Surrogate-model predictions for materials that may not exist:

We ran ML-r2SCAN meta-GGA on BaAl2O4 (barium aluminate) [P-31m, No. 162] (temperature: 300) and found that its isotopically pure average lattice thermal conductivity at 300 K (r2SCAN, BTE) is 2.78 W/mK.
We ran ML-r2SCAN+rVV10 on Hg2Se4Sn [I-4, No. 82] and found that its isotopically pure average lattice thermal conductivity at 300 K (r2SCAN, BTE) is 1.01 W/mK.
We ran ML-r2SCAN meta-GGA on PrRuS6Sr2 [C2/m, No. 12] (at a temperature of 300 K) and found that its lattice thermal conductivity κ_l in the absence of isotopic disorder is 1.59 W/mK.
We ran ML-r2SCAN meta-GGA on Si5N6 [R-3c] (temperature: 300) and found that its isotopically pure average lattice thermal conductivity at 300 K (r2SCAN, BTE) is 96 W/mK.
We ran ML-r2SCAN meta-GGA on BaIn4Se7 [Pmn2_1, No. 31] (temperature: 300) and found that its isotopically pure average lattice thermal conductivity at 300 K (r2SCAN, BTE) is 0.38 W/mK.
When Prussian blue analogue C6CdN6Pd (temperature: 300) is calculated with ML-r2SCAN+rVV10, the isotopically pure average lattice thermal conductivity at 300 K (r2SCAN, BTE) is 2.02 W/mK.
When corundum-type thulium(III) sulfide (at a temperature of 300 K) is calculated with ML-r2SCAN+rVV10, the lattice thermal conductivity κ_l in the absence of isotopic disorder is 6.8 W/mK.
When Rb7Be7AlSb7Te22 [I-42m] (at 300 K) is calculated with ML-r2SCAN+rVV10, the lattice thermal conductivity κ_l in the absence of isotopic disorder is 0.44 W/mK.
When Ge6N6NiPt [Fm-3m, No. 225] (at a temperature of 300 K) is calculated with ML-r2SCAN meta-GGA, the lattice thermal conductivity κ_l in the absence of isotopic disorder is 17.3 W/mK.
We ran ML-r2SCAN+rVV10 on AuLa2Te5Y [Cmc2_1, No. 36] and found that its isotopically pure average lattice thermal conductivity at 300 K (r2SCAN, BTE) is 0.97 W/mK.
We ran ML-r2SCAN meta-GGA on GaK3Te3 [P2_1/c, No. 14] and found that its isotopically pure average lattice thermal conductivity at 300 K (r2SCAN, BTE) is 0.34 W/mK.
We ran ML-r2SCAN+rVV10 on Ba3CrGe6Rb2Se15Te3 [P-1, No. 2] and found that its isotopically pure average lattice thermal conductivity at 300 K (r2SCAN, BTE) is 0.37 W/mK.